Approximate values: calculated results with some random noise added.

Within approximate r2SCAN+rVV10 with HSE06 band edges, the E_c(TeO3) - E_c(SiO2) for R-3c TeO3(01-12) on P3221 SiO2(10-10) comes to about -4.93 eV.
With approximate r2SCAN+rVV10 with HSE06 band edges, the E_c(Cu2ZnSiTe4) - E_c(RbDyO2) for Cu2ZnSiTe4 (001) (I-42m)/RbDyO2 (0001) (R-3m) (remark: 4f levels left out) is about -4.22 eV.
Note on KAuO2 (010) (Pmmm)/InGaAs2 (001) (P-4m2) [zincblende (100)]: E_c(KAuO2) - E_c(InGaAs2) with approximate r2SCAN+rVV10 with HSE06 band edges is -0.1 eV.
The table lists the approximate r2SCAN+rVV10 with HSE06 band edges E_c(C) - E_c(BaO) for C (100) (Fd-3m)/BaO (100) (Fm-3m) as about 2.99 eV.
Approximate r2SCAN+rVV10 with HSE06 band edges E_c(MgPSe3) - E_c(BaPdS2) for R-3 MgPSe3(0001) on Cmcm BaPdS2(110): about 0.04 eV.
The approximate r2SCAN+rVV10 with HSE06 band edges number for the E_c(PbTe) - E_c(Zr2N2S) of Fm-3m PbTe(111) on P63/mmc Zr2N2S(0001) is about 0.2 eV.
The value we adopt for the approximate r2SCAN+rVV10 with HSE06 band edges E_c(BP) - E_c(BaSiN2) of BP (110) (F-43m)/BaSiN2 (010) (Cmce) is about -3.13 eV.
For the E_c(YCuS2) - E_c(SrTa2O6) for Pnma YCuS2(100) on Pnma SrTa2O6(101), the approximate r2SCAN+rVV10 with HSE06 band edges value is about -0.13 eV.
Checked the approximate r2SCAN+rVV10 with HSE06 band edges E_c(Bi2Se3) - E_c(HfSe2) for R-3m Bi2Se3(0001) on P-3m1 HfSe2(0001) and got -1.13 eV.
The approximate r2SCAN+rVV10 with HSE06 band edges number for the E_c(CoF2) - E_c(Ca3WO6) of CoF2 (100) (P4_2/mnm)/Ca3WO6 (010) (P2_1/c) is 0.3 eV.
We consider InGaSb2 (100) (P-4m2) [zincblende (110)]/Rb2O (100) (Fm-3m), for which the approximate r2SCAN+rVV10 with HSE06 band edges E_c(InGaSb2) - E_c(Rb2O) is about -3.13 eV.
The E_c(LiZnN) - E_c(GeS) that approximate r2SCAN+rVV10 with HSE06 band edges assigns to LiZnN (110) (F-43m)/GeS (100) (Pnma) is 0.39 eV.
The value we adopt for the approximate r2SCAN+rVV10 with HSE06 band edges E_c(La2Hf2O7) - E_c(TiO2) of La2Hf2O7 (110) (Fd-3m)/TiO2 (100) (P4_2/mnm) is about 2.53 eV.
Turning to PbTi3O7 (001) (P2_1/m)/TeO2 (110) (P4_12_12), the approximate r2SCAN+rVV10 with HSE06 band edges E_c(PbTi3O7) - E_c(TeO2) amounts to -0.8 eV.
System: PtP2 (100) (Pa-3)/Al2O3 (100) (C2/m); functional: approximate r2SCAN+rVV10 with HSE06 band edges; E_c(PtP2) - E_c(Al2O3): about -3.5 eV.
[approximate r2SCAN+rVV10 with HSE06 band edges] The E_c(MgSb2O6) - E_c(GeTe) for MgSb2O6 (100) (P4_2/mnm)/GeTe (100) (Fm-3m) is -0.84 eV.
